# Approximate values from a learned model for known or invented materials

BiPdAc in #216, 300 K
functional: ML-r²SCAN+rVV10
frequency below which heat is carried (50%): 46.1 cm-1

O14SSeTi4 in P-43m
functional: ML-r2SCAN
mean phonon frequency: 433 cm-1